Machine-learning estimates, not calculations

ML-estimated r2SCAN+rVV10 gives a film of Cu₂GeTe₃(010) on Ti₅Te₄(100) a work of separation (WoS) of 0.4 J/m2.
ML-estimated r2SCAN+rVV10 gives a film of Nb(100) on Mo₅Si₃(100) a work of separation (WoS) of 4.7 J/m2.
ML-estimated r2SCAN+rVV10 gives a film of Co₂FeAl(111) on WSe₂(0001) (remark: this method failed a lab check: work of separation) a work of separation (WoS) of 1 J/m2.
ML-estimated r2SCAN+rVV10 predicts that a film of Pd₃Te₂(010) on CuAl(001) has a work of separation (WoS) of 2.5 J/m2.
ML-estimated r2SCAN+rVV10 gives Mo₂N(101) with a Ga(010) overlayer (remark: this method has passed no lab check, and failed one on pairs that react) an interfacial cleavage energy of 2.7 J/m2.
ML-estimated r2SCAN+rVV10 predicts that a film of YGe(010) on Cu₆Sn₅(110) has a work of separation (WoS) of 2.1 J/m2.
ML-estimated r2SCAN+rVV10 gives a film of Mo(110) on Nb₂GaC(10-10) a work of separation (WoS) of 3.1 J/m2.
ML-estimated r2SCAN+rVV10 predicts that a film of NdScO₃(100) on RbLaO₂(10-14) has a work of separation (WoS) of 0.9 J/m2.
ML-estimated r2SCAN+rVV10 gives TaC(110) with a Pd(111) overlayer (remark: this method has passed no lab check, and failed one on pairs that react) an interfacial cleavage energy of 4.5 J/m2.
ML-estimated r2SCAN+rVV10 gives a film of LaCuO₃(10-14) on CaWO₄(001) (remark: this method failed a lab check: work of separation) a work of separation (WoS) of 0.8 J/m2.
ML-estimated r2SCAN+rVV10 predicts that SrMoO₄(001) with a NiAl(110) overlayer (remark: this method failed a lab check: a work of adhesion's change between two substrates) has an interfacial cleavage energy of 0.6 J/m2.
ML-estimated r2SCAN+rVV10 predicts that CoSi₂(110) with an Os(0001) overlayer (remark: this method has passed no lab check, and failed one on pairs that react) has an interfacial cleavage energy of 4.5 J/m2.
ML-estimated r2SCAN+rVV10 gives Fm-3m Au(111) on Fm-3m La(110) a work of separation (WoS) of 3.4 J/m2.
ML-estimated r2SCAN+rVV10 predicts that P-31m Ta2N(10-10) on C2/c LaNbO4(110) (remark: this method failed a lab check: work of separation) has a work of separation (WoS) of 1.7 J/m2.
ML-estimated r2SCAN+rVV10 predicts that Fm-3m NbN(100) on Imma BaAg2(121) has a work of separation (WoS) of 1.2 J/m2.
ML-estimated r2SCAN+rVV10 predicts that a film of LiBr(110) on RuSi(110) has a work of separation (WoS) of 0.5 J/m2.
ML-estimated r2SCAN+rVV10 gives a film of Nb₃Sn(110) on MgTiO₃(10-14) (remark: this method failed a lab check: work of separation) a work of separation (WoS) of 2.2 J/m2.
ML-estimated r2SCAN+rVV10 predicts that Fm-3m Co(100) on Im-3m Nb(100) has a work of separation (WoS) of 4.2 J/m2.
ML-estimated r2SCAN+rVV10 predicts that a film of NdAlO₃(11-20) on GdGaO₃(100) has a work of separation (WoS) of 2.9 J/m2.
ML-estimated r2SCAN+rVV10 gives a film of LiCoO₂(0001) on Sr₂Ge(010) a work of separation (WoS) of 1.1 J/m2.
ML-estimated r2SCAN+rVV10 predicts that a film of PdTe(10-10) on HoTe(100) has a work of separation (WoS) of 1.1 J/m2.
ML-estimated r2SCAN+rVV10 gives a film of fcc Co(111) on V(111) a work of separation (WoS) of 4.7 J/m2.
ML-estimated r2SCAN+rVV10 predicts that a film of ZrSe₂(0001) on BaO₂(001) has a work of separation (WoS) of 0.4 J/m2.
ML-estimated r2SCAN+rVV10 gives a film of Mo₂N(001) on TlI(001) (remark: this method failed a lab check: work of separation) a work of separation (WoS) of 1 J/m2.
ML-estimated r2SCAN+rVV10 gives Cmcm HfGe2(010) on P4/nmm PaAs2(001) a work of separation (WoS) of 1.6 J/m2.
ML-estimated r2SCAN+rVV10 predicts that I41/amd ScVO4(110) on P42/mnm ZnSb2O6(100) has a work of separation (WoS) of 2.1 J/m2.
ML-estimated r2SCAN+rVV10 gives a film of SiO₂(001) (P4₁2₁2) on SrY₂O₄(001) a work of separation (WoS) of 2.3 J/m2.
ML-estimated r2SCAN+rVV10 gives a film of B₆O(01-12) on CuBS₂(101) a work of separation (WoS) of 2.3 J/m2.
ML-estimated r2SCAN+rVV10 predicts that a film of W₂C(010) on Hf₂Ge(112) has a work of separation (WoS) of 5.3 J/m2.
ML-estimated r2SCAN+rVV10 gives a film of CuAu(001) on ScSi(001) a work of separation (WoS) of 3.1 J/m2.
ML-estimated r2SCAN+rVV10 predicts that a film of cubic NbN(100) on YP(100) has a work of separation (WoS) of 1.3 J/m2.
ML-estimated r2SCAN+rVV10 gives a film of ScB₁₂(110) on Hf₅Te₄(100) a work of separation (WoS) of 1.5 J/m2.